Neural-network predictions for known or invented materials (not first-principles results):

Within ML-r2SCAN+rVV10, GaAl2Sb3 (space group Cc) is found to have a zero point energy of 34.1 meV/atom.

Within ML-r²SCAN, InPd2(SeO4)2 (space group Fddd) is found to have a zero point energy of 65.9 meV/atom.

AuHg2BiS4 (space group Pmn21) was studied in ML-r²SCAN, where its zero point energy equals 26.8 meV/atom.

Within ML-r²SCAN, Li3AsO4 (space group Pnma) is found to have a zero point energy of 80 meV/atom.

Sr2BeIn2N4 (space group C2/m) was studied in ML-r²SCAN, where its zero point energy equals 60.3 meV/atom.

TlSnCl3 (space group R-3) was studied in ML-r2SCAN+rVV10, where its zero point energy equals 19.5 meV/atom.

Within ML-r²SCAN, RaLaON (space group Pca2_1) is found to have a zero point energy of 37.3 meV/atom.

Ca3SiS (space group Pnma) was studied in ML-r²SCAN, where its zero point energy equals 34.0 meV/atom.